# ML estimates for real and hypothetical materials (not first-principles results)

formula & space group & system & method & E$_{m}$ [eV] \\
\hline
YPdSb & F-43m & Y migration by the vacancy mechanism, path: the easiest & ML-r²SCAN on a learned potential's paths & 2.19 \\